Estimates from a network trained on simulations for known or invented materials (not simulated directly)

When amorphous silicon boron calcium oxide (B/(Si+B+Ca) = 0.13, Ca/(Si+B+Ca) = 0.12) is calculated with ML-r2SCAN with HSE06's shift (remark: a learned potential made the glass; this method failed a lab check), the estimated Tauc bandgap Eg is 7.16 eV. We ran ML-r2SCAN with HSE06's shift on amorphous Te-S-Sb-Ge (31 at.% S, 19 at.% Sb and 13 at.% Ge, balance Te) (remark: a learned potential made the glass; this method failed a lab check) and found that its estimated Tauc bandgap Eg is 0.97 eV. We ran ML-r2SCAN with HSE06's shift on amorphous silicon lanthanum aluminum magnesium oxide (Si0.81La0.12Al0.04Mg0.03O1.89) (remark: a learned potential made the glass; this method failed a lab check) and found that its estimated Tauc bandgap Eg is 6.65 eV. When amorphous Ge34As41Te25 is calculated with ML-r2SCAN with HSE06's shift (remark: a learned potential made the glass; this method failed a lab check), the estimated Tauc bandgap Eg is 0.47 eV. When amorphous SiYON (25.2 at.% Si, 14.2 at.% Y, 38.2 at.% O and 22.4 at.% N) is calculated with ML-r2SCAN with HSE06's shift (remark: a learned potential made the glass; this method failed a lab check), the estimated Tauc bandgap Eg is 4.74 eV. We ran ML-r2SCAN with HSE06's shift on amorphous titanium niobium oxide (Nb/(Ti+Nb) = 0.46) (remark: a learned potential made the glass; this method failed a lab check) and found that its estimated Tauc bandgap Eg is 4.06 eV. When amorphous aluminum hafnium lutetium yttrium oxide (Hf/(Al+Hf+Lu+Y) = 0.17, Lu/(Al+Hf+Lu+Y) = 0.16, Y/(Al+Hf+Lu+Y) = 0.11) is calculated with ML-r2SCAN with HSE06's shift (remark: a learned potential made the glass; this method failed a lab check), the estimated Tauc bandgap Eg is 5.77 eV. We ran ML-r2SCAN with HSE06's shift on amorphous Ti63Ta37 oxide (remark: a learned potential made the glass; this method failed a lab check) and found that its estimated Tauc bandgap Eg is 4.16 eV. We ran ML-r2SCAN with HSE06's shift on amorphous Si53Y38Nb9 oxide (remark: a learned potential made the glass; this method failed a lab check) and found that its estimated Tauc bandgap Eg is 4.81 eV. When amorphous AlSiHfON (21.7 at.% Al, 8.4 at.% Si, 8 at.% Hf, 55.1 at.% O and 6.8 at.% N) is calculated with ML-r2SCAN with HSE06's shift (remark: a learned potential made the glass; this method failed a lab check), the estimated Tauc bandgap Eg is 5.18 eV. We ran ML-r2SCAN with HSE06's shift on amorphous aluminum silicon tungsten barium oxide (Si/(Al+Si+W+Ba) = 0.32, W/(Al+Si+W+Ba) = 0.13, Ba/(Al+Si+W+Ba) = 0.09) (remark: a learned potential made the glass; this method failed a lab check) and found that its estimated Tauc bandgap Eg is 4.78 eV. When amorphous hafnium tungsten oxide (W/(Hf+W) = 0.36) is calculated with ML-r2SCAN with HSE06's shift (remark: a learned potential made the glass; this method failed a lab check), the estimated Tauc bandgap Eg is 4.15 eV. We ran ML-r2SCAN with HSE06's shift on amorphous Sb-Bi-Se (36 at.% Bi and 17 at.% Se, balance Sb) (remark: a learned potential made the glass; this method failed a lab check) and found that its estimated Tauc bandgap Eg is 0.43 eV. When amorphous LaHfON (30.2 at.% La, 11.7 at.% Hf, 36.6 at.% O and 21.5 at.% N) is calculated with ML-r2SCAN with HSE06's shift (remark: a learned potential made the glass; this method failed a lab check), the estimated Tauc bandgap Eg is 3.10 eV. When amorphous SiBMgON (24.4 at.% Si, 7.4 at.% B, 5.2 at.% Mg, 59.3 at.% O and 3.8 at.% N) is calculated with ML-r2SCAN with HSE06's shift (remark: a learned potential made the glass; this method failed a lab check), the estimated Tauc bandgap Eg is 6.58 eV. We ran ML-r2SCAN with HSE06's shift on amorphous SiAlSrON (32.1 at.% Si, 5.3 at.% Al, 3.3 at.% Sr, 27.3 at.% O and 32.1 at.% N) (remark: a learned potential made the glass; this method failed a lab check) and found that its estimated Tauc bandgap Eg is 5.03 eV.